Learned estimates of DFT results for known or invented materials

[ML-r2SCAN] La2Ag3Mn (space group Pmm2): imaginary part of the interband dielectric function at 3 eV = 6.99
[ML-r2SCAN] Ba2CaPt2 (space group P4/mbm): imaginary part of the interband dielectric function at 3 eV = 10.9
[ML-r2SCAN] SrRh2PtP (space group I4/mmm): imaginary part of the interband dielectric function at 3 eV = 12.2
[ML-r2SCAN] NbCuP (space group Pnma): imaginary part of the interband dielectric function at 3 eV = 15.8
[ML-r2SCAN] Sc2NSe (space group R-3m): imaginary part of the interband dielectric function at 3 eV = 5.03
[ML-r2SCAN] Hf4Cu5Y2 (space group P2/m): imaginary part of the interband dielectric function at 3 eV = 10.9
[ML-r2SCAN] Y3Ti3ZnGa2 (space group P-62m): imaginary part of the interband dielectric function at 3 eV = 10.8
[ML-r2SCAN] YNbSn2GeC (space group C2/c): imaginary part of the interband dielectric function at 3 eV = 17.7
[ML-r2SCAN] GeYMn2 (space group Amm2): imaginary part of the interband dielectric function at 3 eV = 12.2
[ML-r2SCAN+rVV10] Th3P4-type La3Se4: imaginary part of the interband dielectric function at 3 eV = 3.64
[ML-r2SCAN] SrLa3Cu16AsP9 (space group P-4): imaginary part of the interband dielectric function at 3 eV = 13.7
[ML-r2SCAN] YIn (space group Pm-3m): imaginary part of the interband dielectric function at 3 eV = 12.0